1. AsSr3 (space group P4_2/n): ML-DFT (r2SCAN) predicted E_g 0.00 eV